Approximate values from a learned model for materials that may not exist (not calculations)

When the InAsSb (12.5% Sb)/AlSb heterojunction (substrate: In₀.₁₂₅Al₀.₈₇₅Sb(001)) is calculated with ML-HSE06+SOC (remark: this method failed a lab check), the CBO (second layer − the first layer) is 1.45 eV.
When the SiGe (87.5% Ge)/In₀.₁₂₅Ga₀.₈₇₅As₀.₂₅P₀.₇₅ heterojunction (substrate: GaP(001)) is calculated with ML-HSE06+SOC (remark: this method failed a lab check), the CBO (second layer − the first layer) is 0.24 eV.
We ran ML-HSE06+SOC on In0.4375Al0.5625As/In0.4375Al0.5Ga0.0625As0.75P0.25 on InP(001) (remark: this method failed a lab check) and found that its CBO (second layer − the first layer) is 0.02 eV.
When the Si₀.₅₆₂₅Ge₀.₄₀₆₂₅Sn₀.₀₃₁₂₅/SiSn (12.5% Sn) heterojunction (substrate: ZnSe(110)) is calculated with ML-HSE06+SOC (remark: this method failed a lab check), the CBO (second layer − the first layer) is -0.14 eV.
We ran ML-HSE06+SOC on the In₀.₃₁₂₅Al₀.₁₈₇₅Ga₀.₅N/In₀.₃₁₂₅Al₀.₃₁₂₅Ga₀.₃₇₅N heterojunction (substrate: AlN(0001)) (remark: this method failed a lab check) and found that its CBO (second layer − the first layer) is 0.13 eV.
When In0.5Ga0.5As/In0.1875Ga0.8125As on GaAs(001) is calculated with ML-HSE06+SOC (remark: this method failed a lab check), the CBO (second layer − the first layer) is 0.16 eV.
We ran ML-HSE06+SOC on the ZnTe/In₀.₂₅Al₀.₂₅Ga₀.₅P₀.₅₆₂₅Sb₀.₄₃₇₅ heterojunction (substrate: MgS₀.₀₆₂₅Se₀.₉₃₇₅(001)) (remark: this method failed a lab check) and found that its CBO (second layer − the first layer) is -0.54 eV.
We ran ML-HSE06+SOC on the GaPSb (43.75% Sb)/GaPSb (31.25% Sb) heterojunction (substrate: GaAs(001)) (remark: this method failed a lab check) and found that its CBO (second layer − the first layer) is -0.04 eV.